Formula, Space group, Method, Remark, Estimated band gap [eV]
ZnRhNiHf, "I4̄m2, No. 119", ML-DFT-r2SCAN, -, 0.00
Ga₃Al₁₂Sc₂N₁₇, "Cmc2₁, No. 36", ML-r²SCAN+rVV10, -, 3.84
Tb₆Hf₂Si₆Ge₁₂Bi, "P3̄m1, No. 164", ML-DFT-r2SCAN, 4f levels left out, 0.00
Ni2RuRh3, Pbca, ML-DFT-r2SCAN, -, 0.00
IrZn₃Tl₂KS₅, "P1̄, No. 2", ML-DFT-r2SCAN, -, 1.34
PuNp₂K₃Se₆, "C2/m, No. 12", ML-r²SCAN+rVV10, -, 0.57
C12H10Cl2Cu2N2, P21/c, ML-r²SCAN+rVV10, -, 1.25
Al₃Na₃K₆Sb₂P₄, "P2₁, No. 4", ML-r²SCAN+rVV10, -, 1.57
Fe₂YClSi, "I4mm, No. 107", ML-DFT-r2SCAN, -, 0.00
Y₅Ge₂Te, "I4/mcm, No. 140", ML-DFT-r2SCAN, -, 0.00
ScBaKO₃, "Cmcm, No. 63", ML-r²SCAN+rVV10, -, 3.56
In₃Mg₂Ni, "Cm, No. 8", ML-DFT-PBEsol, -, 0.00